According to ML-DFT-r2SCAN, Ca5PdAg4 (P4/mmm) has a Debye temperature of 218 K.

According to ML-r²SCAN+rVV10, the scandium niobium bismuth sulfide Sc6NbBi2S3 (Ima2) has a Debye temperature of 341 K.

According to ML-DFT-r2SCAN, Ta8ZnAgPt2C4 (Cm) has a Debye temperature of 357 K.

At the ML-DFT-r2SCAN level, intermetallic Y9Cu13AgPt27 (P3) shows a Debye temperature of 270 K.

According to ML-DFT-r2SCAN, intermetallic Ba2NiIr (Amm2) has a Debye temperature of 143 K.

According to ML-DFT-r2SCAN, InSbSe4 (Imma) has a Debye temperature of 189 K.

According to ML-DFT-r2SCAN, TiFe12Co2CuOs2 (F-43m) has a Debye temperature of 433 K.

According to ML-DFT-r2SCAN, SrPCuSi2 (I-4m2) has a Debye temperature of 423 K.

According to ML-DFT-r2SCAN, the terbium manganese silicide TbMnSi (Pnma) has a Debye temperature of 354 K.

At the ML-DFT-r2SCAN level, intermetallic Zr3Co2Sn3 (Cmcm) shows a Debye temperature of 322 K.

According to ML-DFT-r2SCAN, intermetallic YIr4ZnGa2 (P4/mmm) has a Debye temperature of 323 K.

At the ML-DFT-r2SCAN level, CaHf4MgSb4 (P-6m2) shows a Debye temperature of 260 K.

At the ML-DFT-r2SCAN level, YMg (Pm-3m) shows a Debye temperature of 301 K.

At the ML-DFT-r2SCAN level, intermetallic Ti6AuAl2 (C2/m) shows a Debye temperature of 398 K.

At the ML-DFT-r2SCAN level, intermetallic SrAu2InAl (I-4m2) shows a Debye temperature of 190 K.

According to ML-DFT-r2SCAN, Ba2Y4In2NiPt (F222) has a Debye temperature of 185 K.

At the ML-DFT-r2SCAN level, intermetallic Pt2Ga3 (I4/mmm) shows a Debye temperature of 225 K.

At the ML-DFT-r2SCAN level, ScCr6Ge6 (P6/mmm) shows a Debye temperature of 527 K.

According to ML-DFT-r2SCAN, HoMg2 (Imma) has a Debye temperature of 261 K.

According to ML-r²SCAN+U, the cesium manganese fluoride Cs3MnF7 (P4/mbm) has a Debye temperature of 194 K.

At the ML-DFT-r2SCAN level, intermetallic HfTiCu4 (Cmmm) shows a Debye temperature of 316 K.

According to ML-DFT-r2SCAN, the samarium niobium oxide Sm2Nb2O7 (Fd-3m) has a Debye temperature of 503 K.

According to ML-DFT-r2SCAN, Th2VMoB2C (Cm) has a Debye temperature of 376 K.

At the ML-DFT-r2SCAN level, Ho5SbMg2 (I4/mcm) shows a Debye temperature of 211 K.